melt-quenched amorphous Zr₀.₄₇La₀.₃₃Ba₀.₂O₁.₆₄ was studied in ML-r2SCAN+rVV10 (remark: a learned potential made the glass), where its density equals 5.62 g/cm³.

Within ML-r²SCAN, amorphous Zr78Y22 (remark: a learned potential made the glass) is found to have a density of 5.98 g/cm³.

a-Al₀.₇₁B₀.₂Ca₀.₀₉ was studied in ML-r²SCAN (remark: a learned potential made the glass), where its density equals 2.95 g/cm³.

Within ML-r2SCAN+rVV10, melt-quenched amorphous Sb₀.₆₄Se₀.₂₇In₀.₀₉ (remark: a learned potential made the glass) is found to have a density of 5.93 g/cm³.

melt-quenched amorphous Hf₀.₇₂La₀.₁₈Ba₀.₀₆Al₀.₀₄O₁.₈₃ was studied in ML-r2SCAN+rVV10 (remark: a learned potential made the glass), where its density equals 8.27 g/cm³.

amorphous Y62Zr25Hf10Ti3 oxide was studied in ML-r2SCAN+rVV10 (remark: a learned potential made the glass), where its density equals 5.67 g/cm³.

amorphous Y47Al30Ti23 oxide was studied in ML-r2SCAN+rVV10 (remark: a learned potential made the glass), where its density equals 4.40 g/cm³.

Within ML-r2SCAN+rVV10, amorphous P93Y7 oxynitride with 17% N (remark: a learned potential made the glass) is found to have a density of 2.75 g/cm³.

amorphous Bi53Zr47 oxide was studied in ML-r2SCAN+rVV10 (remark: a learned potential made the glass), where its density equals 7.16 g/cm³.

a-Co₀.₆₆Ni₀.₂₁B₀.₀₉Ge₀.₀₄ was studied in ML-r²SCAN (remark: a learned potential made the glass), where its density equals 8.67 g/cm³.

melt-quenched amorphous Se₀.₇₈B₀.₁₆Nb₀.₀₆ was studied in ML-r²SCAN (remark: a learned potential made the glass), where its density equals 4.05 g/cm³.

melt-quenched amorphous silicon calcium oxynitride (Si₀.₉₄Ca₀.₀₆O₁.₅₈₅N₀.₂₃₇) was studied in ML-r2SCAN+rVV10 (remark: a learned potential made the glass), where its density equals 2.40 g/cm³.

Within ML-r2SCAN+rVV10, amorphous Si77Ca23 oxynitride with 57% N (remark: a learned potential made the glass) is found to have a density of 2.85 g/cm³.

Within ML-r2SCAN+rVV10, melt-quenched amorphous hafnium lanthanum oxynitride (Hf₀.₅₈La₀.₄₂O₀.₇₅₁N₀.₆₉₃) (remark: a learned potential made the glass) is found to have a density of 8.13 g/cm³.

melt-quenched amorphous Ca₀.₇₇Ge₀.₂₃Ox was studied in ML-r2SCAN+rVV10 (remark: a learned potential made the glass), where its density equals 3.43 g/cm³.

Within ML-r²SCAN, a-Fe₀.₅₅B₀.₃₈Zr₀.₀₇ (remark: a learned potential made the glass) is found to have a density of 6.86 g/cm³.

melt-quenched amorphous tin indium gallium oxide (In/(Sn+In+Ga) = 0.33, Ga/(Sn+In+Ga) = 0.31) was studied in ML-r2SCAN+rVV10 (remark: a learned potential made the glass), where its density equals 6.36 g/cm³.

melt-quenched amorphous Nb₀.₆Ga₀.₄O₂.₁ was studied in ML-r2SCAN+rVV10 (remark: a learned potential made the glass), where its density equals 4.46 g/cm³.

amorphous In53Ge47 oxide was studied in ML-r2SCAN+rVV10 (remark: a learned potential made the glass), where its density equals 5.75 g/cm³.

melt-quenched amorphous P₀.₄₂Al₀.₃₆Zr₀.₂₂ was studied in ML-r²SCAN (remark: a learned potential made the glass), where its density equals 4.08 g/cm³.

melt-quenched amorphous Bi₀.₆₁Zn₀.₂₄Al₀.₁₅O₁.₃₈ was studied in ML-r2SCAN+rVV10 (remark: a learned potential made the glass), where its density equals 7.44 g/cm³.

melt-quenched amorphous aluminum-tin-silicon-arsenic (30 at.% Al, 20 at.% Sn, 30 at.% Si and 20 at.% As) was studied in ML-r2SCAN+rVV10 (remark: a learned potential made the glass), where its density equals 4.43 g/cm³.

Within ML-r2SCAN+rVV10, melt-quenched amorphous In₀.₅₃Zn₀.₃₈Zr₀.₀₉O₁.₃₅ (remark: a learned potential made the glass) is found to have a density of 6.34 g/cm³.

melt-quenched amorphous Al₀.₅₃La₀.₂₁B₀.₁₆Si₀.₁O₁.₅₅ was studied in ML-r2SCAN+rVV10 (remark: a learned potential made the glass), where its density equals 3.77 g/cm³.

Within ML-r2SCAN+rVV10, melt-quenched amorphous Ta₀.₈₁Ti₀.₁₉Ox (remark: a learned potential made the glass) is found to have a density of 6.99 g/cm³.

Within ML-r2SCAN+rVV10, melt-quenched amorphous In₀.₄₄Si₀.₃P₀.₂₆O₁.₉₁ (remark: a learned potential made the glass) is found to have a density of 4.22 g/cm³.

Within ML-r2SCAN+rVV10, melt-quenched amorphous Si₀.₅₃W₀.₂₈Al₀.₁₉O₂.₁₉ (remark: a learned potential made the glass) is found to have a density of 3.46 g/cm³.

Within ML-r2SCAN+rVV10, melt-quenched amorphous Hf₀.₄₆Y₀.₂₂Al₀.₁₈Ti₀.₁₄O₁.₈ (remark: a learned potential made the glass) is found to have a density of 6.90 g/cm³.

amorphous Ta55Al33La12 oxide was studied in ML-r2SCAN+rVV10 (remark: a learned potential made the glass), where its density equals 6.49 g/cm³.

melt-quenched amorphous zirconium tellurium oxynitride (Zr₀.₈₇Te₀.₁₃O₁.₀₆₃N₀.₆₂₄) was studied in ML-r2SCAN+rVV10 (remark: a learned potential made the glass), where its density equals 5.59 g/cm³.

Within ML-r²SCAN, amorphous nickel-gallium-phosphorus (70 at.% Ni, 17 at.% Ga and 13 at.% P) (remark: a learned potential made the glass) is found to have a density of 8.28 g/cm³.

a-Fe₀.₇₃Zr₀.₁₈Si₀.₀₉ was studied in ML-r²SCAN (remark: a learned potential made the glass), where its density equals 7.17 g/cm³.